Surrogate-model predictions

Q: What does estimated HSE06 give for Ba on Hf's site next to La on Hf's site in HfSiO4 (space group I41/amd)?
A: The complex binding energy (Ba_{Hf}[+1] + La_{Hf}[+1] -> (Ba_{Hf}-La_{Hf})[+2], positive = bound) is -0.16 eV.

Task: estimate the estimated HSE06 result for Be on Si's site next to Zn on C's site in 4H-SiC (space group P63mc).
Answer: complex binding energy (Be_{Si}[0] + Zn_{C}[+2] -> (Be_{Si}-Zn_{C})[+2], positive = bound) 3.01 eV